Estimates for ideal, clean interfaces

| Crystal | Method | Remark | Result |
|---|---|---|---|
| trigonal Mg3Sb2 (10-11) on top of trigonal CaMg2Sb2 (10-11) | estimated r2SCAN+rVV10 | - | work of separation per unit area 1.1 J m-2 |
| Al-ended V2AlC (0001)–Ce (001) interface | estimated r2SCAN+rVV10 | this method has passed no lab check, and failed one on pairs that react | interface separation energy 2.6 J m-2 |